These notes report only estimates from a machine-learned model of what the named methods would give, not calculations or measurements. Some random noise has been added.

The impurity-modified work of separation obtained with estimated r2SCAN+rVV10 for Al(111) bonded to Hf-ended aluminium diboride-type HfB2(0001) with F at 3.4 atoms per nm² in between (remark: this method has passed no lab check, and failed one on pairs that react) is 2.05 J/m2.
When an interstitial Mo atom attached to a monovacancy with two In substituted in its first shell in silicon is treated with estimated HSE06, the trap binding energy (last interstitial only, all species neutral, positive if trapped) is 2.0 eV.
System: the vacancy-dopant cluster SeGa2V in silicon (remark: all defects neutral); functional: estimated HSE06; cumulative binding energy: about 5.2 eV.
For reference, the estimated r2SCAN+rVV10 work of separation after relaxation for Pt(001)/scheelite-type SrMoO4(112) with 0.69 ML of N between film and substrate (remark: this method failed a lab check: a work of adhesion's change between two substrates) is 0.5 J/m².
The entry for a vacant site bordered by two Te and two Be in substitutional positions in silicon records the estimated HSE06 full dissociation energy (cost of separating the cluster into a vacancy and individual dopants, all neutral) as 9.3 eV.
The complex binding energy (sum of the two neutral formation energies minus that of the neutral pair) obtained with estimated HSE06 for the first-neighbour pair formed by Sc substituting for B and one N atom in an interstitial position in bulk hexagonal BN is 0.77 eV.
